Estimates, from a fitted model

ML-estimated Debye temperature [kelvin]:
CrSF: 385
GaAs0.91Sb0.09: 334
tetragonal PrMn4Ga8 (space group I4/mmm, No. 139): 339
EuRh0.5Co0.5Ge3: 267
Lu0.44Sc0.56MnSi: 400
MoTe1.13Se0.87: 226
YSn6Ru6: 329
Er0.2Nd0.8AgGe: 293
Cr2.98Mn0.02Si: 697
K2Co3P2O8(OH)2: 408
cubic Re7Dy3 (space group I-43m, No. 217): 222
BaCaGe: 222
Na3Zn9B5: 370
Y0.96Ca0.04B5.9: 699
Nb3Cl0.2Al0.8: 289
CrPdTe5: 183
Ca0.89Sr0.11Pd3P: 236
BaCoAs: 249
Cd41Ir7.36Rh0.64: 206
SmCdGa0.85Si0.15: 292
tetragonal Mo5B3 (space group I4/mcm, No. 140): 584
Ca2Ga8Os: 314
YV2H20: 396
Ni3Na2S2: 306
Li2GeS3 (lithium metathiogermanate): 335
SnBi: 144
Nb20.4Ru5.7Ge1.56Si2.34: 399
ScPtSi: 312
NbCu2Sn: 239
hexagonal NiAl2 (space group P6/mmm, No. 191): 501
Cd2Si: 273
BaRh2Bi2: 154